Machine-learning estimates (not calculations):

ML-r2SCAN predicts that a neutral C vacancy defect in Cs2C9 (P6/mmm, hexagonal) (C-rich growth conditions) has a total moment difference (final − initial) of 0.0 Bohr magnetons. ML-r2SCAN gives RhZn2 (P-3m1) a cohesive energy Ec of 3.1 eV atom⁻¹.